Estimates from a network trained on simulations for known or invented materials:

With ML-r2SCAN, we obtain for Ni6Zn14Sc4Mg3Y6 (P1) a C44 of 40.6 GPa.